Machine-learning estimates for possibly hypothetical materials

CoNiGa in Pnma, #62, (Co_Ni + Ni_Co) defect complex, charge: 0
functional: ML-r2SCAN
energy cost of swapping two nearby atoms: 0.01 eV

MgNiSnO4 in P31c, #159
functional: ML-HSE06
predicted electronic band gap: 3.00 eV

Hg0.375Zn0.625S/AlP on AlP(110)
functional: ML-HSE06 with spin–orbit coupling
remark: this method failed a lab check
conduction-band offset (AlP minus Hg0.375Zn0.625S): 0.45 eV

Y6NiGe2S14 in P3, #143
functional: ML-r2SCAN
bulk modulus: 69 GPa

TiNiSi in F-43m
functional: ML-r2SCAN
effective mass of holes: 1.34 m_0

TiIn3As5F16 in P63mc
functional: ML-HSE06
predicted electronic band gap: 2.65 eV

γ-K2CO3, (010) slab
functional: ML-r2SCAN
surface energy per unit area: 0.35 J/m²

LaScC2 in P2_1/m, #11, (100) slab
functional: ML-r2SCAN
OH adsorption energy (r2SCAN): -2.50 eV

GeSe monolayer in contact with Ag(110)
functional: ML-r2SCAN+rVV10
unrelaxed work of separation W_sep: 0.97 J/m²

Cu2ZnSiTe2S2 in C2, #5, substitutional vanadium impurity at the zinc site
functional: ML-HSE06
remark: further charges may be stable
(+/0) charge transition level above the VBM: 0.33 eV

CaLaAl3OS6 in P2_1, #4, (10-2) slab
functional: ML-r2SCAN
surface energy per unit area: 0.71 J/m²

NH4Rh(HAsS4)2 in P-1, #2
functional: ML-HSE06
predicted electronic band gap: 2.64 eV

CuAu(101)/VN(001)
functional: ML-r2SCAN+rVV10
remark: this method failed a lab check
interfacial cleavage energy: 1.63 J/m²

ordered Cd0.2Zn0.8O in I-4, #82
functional: ML-GW (G₀W₀@r2SCAN)
predicted electronic band gap: 2.00 eV

amorphous SiO2/HfO2 with an oxide layer of 75% Dy and 25% In
functional: ML-r2SCAN
remark: a learned potential made the glass; this method failed a lab check; the HfO2 is largely crystalline
threshold voltage shift: -0.316 V

Ra3SrSi2O8 in C2/c, #15, (001) slab, from the bulk band edges
functional: ML-HSE06
IP: 5.08 eV

RhPtCuAl in F-43m, (210) surface
functional: ML-PBEsol
surface energy per unit area: 2.37 J/m²

La4Rh2Zn5 in P2/m, (001) surface
functional: ML-r2SCAN
electron work function: 3.18 eV

amorphous Ga60H40 at 2.102 g/cm³
functional: ML-r2SCAN+rVV10
remark: a learned potential made the glass
elastic modulus: 82 GPa

P4mm BaTiO3(110) on Pca21 ZrS2(110)
functional: ML-r2SCAN+rVV10 with HSE06 band edges
valence-band offset (BaTiO3 minus ZrS2): -1.87 eV

Ni5PdAl4 in P-3m1, #164
functional: ML-r2SCAN
G: 63 GPa

InAsP (87.5% P)/SiSn (3.125% Sn), pseudomorphic on GaAs(001)
functional: ML-HSE06 with spin–orbit coupling
remark: this method failed a lab check
conduction-band offset (Si0.96875Sn0.03125 minus InAs0.125P0.875): -0.30 eV

Li(110)/BaWO4(001)
functional: ML-r2SCAN+rVV10
remark: this method failed a lab check
interfacial cleavage energy: 0.74 J/m²

a-Co-Ni-Zr (29 at.% Ni and 18 at.% Zr, balance Co)
functional: ML-r2SCAN
remark: a learned potential made the glass
mass density (ρ): 8.43 g/cm3